Throughout this document, values are a machine-learned model's estimates of what the named functional would produce, not calculations or measurements. Some random noise has been added.

Modelling an interface holding B impurities at 5.9e14 cm⁻² between Al(001) and C54-type TiSi2(111) (remark: not checked against measurements) with estimated r2SCAN, one finds that the separation energy per unit area (after relaxation, impurity kept on the side that minimizes the energy) is 2.1 J/m2.
For Pd(111) bonded to PtCoO2(11-20) (delafossite structure) with Cl at 0.33 monolayer coverage in between (remark: not checked against measurements), the estimated r2SCAN relaxed separation work is 0.84 J/m2.
For an overlayer of Ru(0001) on C-ended WC(0001) (tungsten carbide structure) with H at 0.33 monolayer coverage at the buried interface (remark: not checked against measurements), the interfacial work of separation (both surfaces relaxed, impurity retained by the one that binds it more strongly) at the estimated r2SCAN level of theory is 3.9 J/m2.
The table lists the estimated r2SCAN relaxed work of separation for the Na(110)/Sn-ended Zr2SnC(0001) (211 MAX structure) stack with C impurities at 1.2e15 cm⁻² between the layers (remark: not checked against measurements) as 0.2 J/m2.
Note on Co(0001) bonded to CaF2(111) (fluorite structure) with 0.57 ML of C in between (remark: not checked against measurements): relaxed separation work (lower of the values for leaving the impurity on the film or on the substrate) with estimated r2SCAN is 0.4 J/m².
The short answer is that the estimated r2SCAN+rVV10 work of separation (relaxed separated slabs minus the joined interface, per unit area, with the impurity on its preferred side) for the Pd(111)-on-Si3N4(10-10) (β-silicon nitride structure) interface carrying Al at 3.4 atoms per nm² (remark: this method failed its lab check) is about 3.9 J/m2.
For a system consisting of TiN(001) in contact with MoB(112) (α-MoB structure) across an interface containing 10.4 N atoms per square nanometre (remark: not checked against measurements), the estimated r2SCAN interfacial work of separation is 0.8 J/m².
When the interface between Nb(110) and B-ended Ta2B(001) (CuAl2 structure) containing 10.5 B atoms per square nanometre (remark: this method has passed no lab check, and failed one on pairs that react) is treated with estimated r2SCAN+rVV10, the impurity-modified work of separation is about 5.3 J/m2.
The predicted work of separation after relaxation for Pt(001) bonded to orthorhombic perovskite-type NaTaO3(120) with 2.7e14 atoms/cm² of C in between (remark: this method failed a lab check: a work of adhesion's change between two substrates), using estimated r2SCAN+rVV10, is 0.7 J/m2.
Note that the estimated r2SCAN+rVV10 relaxed work of separation (cost per unit area of detaching the film, with the impurity on the more favourable face) for a film of In(101) on MnP-type NiSi(011) with 1 ML of C at the interface (remark: this method has passed no lab check, and failed one on pairs that react) is 1.2 J/m².
The work of separation after relaxation obtained with estimated r2SCAN for an interface holding O impurities at 8.8e14 cm⁻² between AgMg(110) and ZrO2(111) (baddeleyite structure) (remark: not checked against measurements) is 1.34 J/m².
